Machine-learned estimates follow: all values approximate what the named method would give, and none is a calculation or measurement. Some random noise has been added.

Within the ML-HSE06 approximation, the trapping energy (energy released when the neutral cluster binds one more neutral interstitial) for the Fe_i defect added to a complex of one vacancy and three S on adjoining lattice sites in silicon takes the value about 1.3 eV.
Note on interstitial Ag at the Mo3Ge/Ge(001) interface (remark: an idealized interface): dopant segregation energy with ML-r2SCAN is -2.4 eV.
Entry for the nearest-neighbour pair of Hf at an interstitial site and a single H atom replacing As in GaAs: ML-HSE06 complex binding energy (sum of the two neutral formation energies minus that of the neutral pair) = 2.2 eV.
In this work, the best-site segregation energy (interface minus semiconductor interior) for the Cu/Si(001) interface with the Cu interstitial (remark: an idealized interface) at the ML-r2SCAN level is -1.46 eV.
With the ML-HSE06 functional, the binding energy (drop in energy from two distant neutral defects to one neutral pair) for a defect pair in Si with Cl occupying one Si site next to a single W interstitial works out to 2.6 eV.
For Li on the Zr sublattice adjacent to a single Mn interstitial in ZrO2, we find the ML-HSE06 pair binding energy (neutral charge states, negative if unbound) to be 6.9 eV.
